Estimates for ideal, clean interfaces

formula; method; work of separation [J m-2]
NbRh3(110) deposited on Hf(10-11); surrogate r2SCAN+rVV10; 5.4